Estimates for ideal, clean interfaces

| Compound | Functional | Remark | Work of separation [J/m²] |
|---|---|---|---|
| I-42d AgAlTe₂(110) with a Pnma SnS(100) overlayer | estimated r2SCAN+rVV10 | - | 0.2 |
| Ca(001) on top of MnP-type NiGe(011) | estimated r2SCAN+rVV10 | this method has passed no lab check, and failed one on pairs that react | 2.3 |
| F-43m GaP(110) with a Pm-3m TiTc(111) overlayer | estimated r2SCAN+rVV10 | this method failed a lab check: work of separation | 3.4 |
| RuAl(110) on top of rock salt-type MgO(001) | estimated r2SCAN+rVV10 | this method failed a lab check: a work of adhesion's change between two substrates | 0.9 |